Output of a DFT surrogate for materials that may not exist (not first-principles results):

When single-layer antimony telluride in contact with iridium ditelluride is calculated with ML-r²SCAN+rVV10, the unrelaxed W_sep is 0.3 J/m2.
When single-layer bismuth selenide in contact with silver (110) is calculated with ML-r²SCAN+rVV10, the unrelaxed W_sep is 0.8 J/m2.
When monolayer WS2 on CoSi2(111) is calculated with ML-r²SCAN+rVV10, the unrelaxed W_sep is 0.4 J/m2.
We ran ML-r²SCAN+rVV10 on single-layer WSSe (S side down) in contact with Cu3Au (111) and found that its unrelaxed W_sep is 0.7 J/m2.
We ran ML-r²SCAN+rVV10 on monolayer PtTe2 on Td-WTe2 and found that its unrelaxed W_sep is 0.3 J/m2.
When single-layer tungsten diselenide in contact with nickel disilicide (111) is calculated with ML-r²SCAN+rVV10, the unrelaxed W_sep is 0.4 J/m2.
When single-layer gallium(II) sulfide in contact with copper (100) is calculated with ML-r²SCAN+rVV10, the unrelaxed W_sep is 0.7 J/m2.
When single-layer tin diselenide in contact with nickel ditelluride is calculated with ML-r²SCAN+rVV10, the unrelaxed W_sep is 0.3 J/m2.